crystal, symmetry, functional, shear modulus G [GPa]
Cs6La2BiI3Br2, F222, ML-r2SCAN meta-GGA, 5.7
hafnium nickel silicide (Hf3Ni7Si4), No. 147, ML-r2SCAN meta-GGA, 95
lanthanum yttrium oxide (La3YO3), No. 12, ML-r2SCAN meta-GGA, 35.9
thallium chromium selenide (TlCrSe2), No. 227, ML-r2SCAN+rVV10, 30.8
titanium calcium telluride (TiCaTe), No. 129, ML-r2SCAN meta-GGA, 32.0
YMg12Sc3As4P8, No. 12, ML-r2SCAN+rVV10, 41.7
TiTa(PO4)3, No. 148, ML-r2SCAN meta-GGA, 46.8
yttrium aluminum oxide (Y3Al5O12), No. 230, ML-r2SCAN meta-GGA, 111